Neural-network predictions for possibly hypothetical materials (not calculations).

a-P2Si2O9/Si
functional: ML-r2SCAN with hybrid band edges
remark: a learned potential made the glass; this method failed a lab check
conduction band step from Si to P2Si2O9: 3.5 eV

amorphous Al0.9Si0.1O1.33N0.15 on GaAs
functional: ML-r2SCAN with hybrid band edges
remark: a learned potential made the glass; this method failed a lab check
conduction band step from GaAs to Al0.9Si0.1O1.33N0.15: 2.2 eV